Re2PO4I2 [P-1], (001) facet; ML-r²SCAN+rVV10; ionization potential (IP) 5.76 eV
Ca3PtAs2 [Pnma], (210) surface; ML-r2SCAN meta-GGA; work function φ 3.27 eV
Al2ZnSnAs3P [R3]; ML-HSE06+D3; estimated bandgap 1.79 eV
Sr0.5Pb0.5ZrO3/K0.5Ag0.5Ta0.25Sb0.75O3 on BaSn0.5Ge0.5O3(001); an ML model of a dielectric-dependent hybrid with spin–orbit coupling (remark: this method failed a lab check); conduction band discontinuity ΔEc (positive if higher in K0.5Ag0.5Ta0.25Sb0.75O3) -2.50 eV
B16SbAs8P7 [I-4], V_P defect; ML-DD-RSH-CAM (remark: further charges may be stable); transition level ε(-1/0) measured from the VBM 1.02 eV
K2Ba(SO4)2 [R-3m], V_O defect; ML-HSE06 hybrid DFT (remark: further charges may be stable); transition level ε(0/+1) measured from the VBM 1.95 eV
Rb4IrO4 [P1]; ML-HSE06 hybrid DFT; high-frequency relative permittivity 3.14
CuInTeS [I212121]; ML-r2SCAN meta-GGA; incompressibility 59 GPa
KLa4Ag2Se5 [I4/mmm]; ML-r²SCAN+rVV10; estimated bandgap 0.00 eV
Ca2IrZnC [P4/mmm]; ML-r²SCAN+rVV10; estimated bandgap 0.00 eV
Hf2WCo3Ga2P [C222]; ML-HSE06 hybrid DFT; estimated bandgap 0.80 eV
a-Ti0.65Ta0.17Zn0.18O1.905; ML-r²SCAN+rVV10 (remark: a learned potential made the glass); energy of formation from the elements -3.03 eV/atom
V6ZnIn2O12 [P312]; ML-PBE0; estimated bandgap 2.62 eV
1L-MoSSe (Se side down)/Au (110); ML-r²SCAN+rVV10 with HSE06 band edges (remark: this method failed a lab check); electron injection barrier 0.74 eV
TaY/a-ZrO2 interface; ML-r2SCAN meta-GGA (remark: a learned potential made the glass); unrelaxed work of separation 4.16 J m⁻²
C14H10MgN12S2 [C2/c]; ML-r²SCAN+rVV10; CBM effective mass 6.9 m0
Ca4SBr6 [Cm]; ML-HSE06 hybrid DFT; estimated bandgap 5.13 eV
Pm-3m Ti3AlC (100) deposited on Pnnm CrB4 (101); ML-r²SCAN+rVV10 (remark: this method failed a lab check); work of separation W_sep 4.03 J m⁻²
Ca3Ti2VN6 [P-3m1], (0001) facet; ML-r2SCAN meta-GGA; specific surface energy 1.39 J m⁻²
amorphous SiO2/HfO2 with an oxide layer of 75% Pa and 25% Mg; ML-r2SCAN meta-GGA (remark: a learned potential made the glass; this method failed a lab check; the HfO2 is largely crystalline); shift in threshold voltage -0.195 V
C22H28Br4P4O2PtSe2 [P-1]; ML-HSE06 hybrid DFT; estimated bandgap 3.31 eV
Co5Ni5H8 [F222]; ML-r2SCAN meta-GGA; shear modulus 81 GPa
InGaAl2Sb4 [I-42m]; ML-r2SCAN meta-GGA; ε∞ (r2SCAN) 12.2
a-W0.56Ta0.44O2.78; ML-r²SCAN+rVV10 (remark: a learned potential made the glass); mass density ρm 6.09 g/cc